# Surrogate-model predictions for possibly hypothetical materials (not simulated directly)

At the ML-r²SCAN level, monoclinic K3PbF7 in No. 8 shows a frequency of the strongest IR mode of 411 cm^-1.

At the ML-r²SCAN level, Ba4Mg3InGa14Pd2 in Pmmn shows an interband part of Im ε(ω) at a photon energy of 0.75 eV of 43.2.

According to ML-r2SCAN shifted to the HSE06 gap, tetragonal RbHfTa3PbO11 in No. 107 has a 589 nm birefringence of 0.040.

At the ML-r²SCAN level, tetragonal Mg6GeBi in No. 123 shows a C12 of 30 GPa.

According to ML-r2SCAN+U shifted to the HSE06 gap, MgCe(CO3)2F in C2/c has a 589 nm birefringence of 0.120.

According to ML-r2SCAN+U, triclinic MgV6O5F19 in No. 2 has a vibrational free energy at 100 K of 62.0 meV atom⁻¹.

According to ML-r²SCAN, Ti3Al6PdPb4 in I4/mmm has a total magnetic moment per atom of 0.001 μB per atom.

At the ML-r2SCAN+rVV10 level, orthorhombic K3AlAu2 in No. 72 shows a cohesive energy including spin-orbit coupling of 2.60 eV per atom.

According to ML-r²SCAN, orthorhombic ordered Ba0.75Sr0.25O in No. 65 has a Young modulus of 103 GPa.

At the ML-r2SCAN+rVV10 level, a film of KCl(110) on VFeSb(110) shows a shortest nearest-neighbor distance across the interface of 2.40 angstrom.

At the ML-r2SCAN with spin–orbit coupling level, triclinic C12H10F2S6 in No. 2 shows a valence-band spin-splitting strength αv of 0.0000 eV Å.

According to ML-r2SCAN+rVV10, hexagonal FrSnAs in No. 186 has a predicted minimum direct band gap with spin-orbit coupling of 0.30 eV.